Please note that all values here are machine-learned estimates of the indicated method's results, not actual calculations or measurements. Some random noise has been added.

Using ML-estimated HSE06, we find that the binding energy (positive if they attract) (between neutral defects) for Co on Ge's site next to Sn on Ge's site in diamond-cubic Ge (Fd-3m) is -0.09 eV.
Using ML-estimated HSE06, we find that the interstitial detachment energy (cost of moving the added interstitial far from the cluster, all species neutral) for silicon-I containing an extra lithium atom between lattice sites attached to a vacant site bordered by two Ga in substitutional positions is 1.5 eV.
For a defect pair of nitrogen in an interstitial position and antimony on a lattice site in diamond-cubic Ge (Fd-3m, No. 227), the E<sub>bind</sub> for neutral defects (positive = bound) at the ML-estimated HSE06 level of theory is 0.8 eV.
Going by ML-estimated HSE06, the pair binding energy (neutral pair from neutral constituents, energy cost of separating the pair) for a pair made of an interstitial W atom and an interstitial Co atom (W_i–Co_i) in Si should be 1.3 eV.
In the ML-estimated HSE06 description of B on Ge's site next to Ni on Ge's site in diamond-cubic Ge (Fd-3m), the pairing energy (energy cost of separating the pair) for neutral pair from neutral constituents is -0.3 eV.
Based on ML-estimated HSE06, the binding energy (positive if they attract) (between neutral defects) for the Li–Ru complex (LiGe–RuGe) in α-germanium is estimated at about 1.6 eV.
ML-estimated HSE06 | Zn on Ge's site next to interstitial Au in diamond-cubic Ge (Fd-3m) | binding energy (energy cost of separating the pair) for neutral pair from neutral constituents | 1.1 eV
For reference, the ML-estimated HSE06 trapping energy (energy released when the neutral cluster binds one more neutral interstitial) for the niobium interstitial attached to the C4V complex in α-Ge is 5.5 eV.
With ML-estimated HSE06, the E_bind (neutral pair from neutral constituents, positive means attraction) for a defect pair of a substitutional Au impurity and the C interstitial in α-germanium is 1.3 eV.
The ML-estimated HSE06 prediction for the E_bind (neutral defects, energy released on pairing) of Bi on Si's site next to interstitial W in zinc-blende SiGe (F-43m, an ordered alloy) is -0.5 eV.
According to ML-estimated HSE06, the binding energy of the complex (energy released on pairing) for neutral defects for Be at the Ge position paired with a vanadium interstitial defect in zinc-blende SiGe (alloy in an ordered configuration) equals 2.05 eV.
Within ML-estimated HSE06, the pair binding energy for neutral defects (energy cost of separating the pair) for a substitutional B impurity neighboring an interstitial Al atom in germanium comes to about 1.1 eV.
Turning to the C-W pair (C_Ge–W_i) in zinc blende SiGe (atomically ordered alloy), the ML-estimated HSE06 association energy (positive = bound) for neutral pair from neutral constituents amounts to 0.2 eV.
With ML-estimated HSE06, the capture energy (drop in energy on adding one neutral interstitial to the neutral cluster) for a single zirconium interstitial held at a dopant-vacancy complex of composition Ge2V in diamond cubic silicon is 3.4 eV.
[ML-estimated HSE06] The association energy (neutral pair from neutral constituents, energy released on pairing) for a selenium–cadmium defect pair (Se_Si–Cd_Si) in zinc-blende SiGe (compositionally ordered alloy) is about 1.8 eV.
Next is W_Si–H_i in Si (elemental silicon), where ML-estimated HSE06 puts the association energy (positive = bound) for neutral pair from neutral constituents at 2.4 eV.
At the ML-estimated HSE06 level, the pair binding energy (> 0 is attractive) for neutral defects for the Au_Si–Mn_Ge complex in zinc-blende SiGe (F4̄3m, #216, ordered mixed crystal) is 0.8 eV.
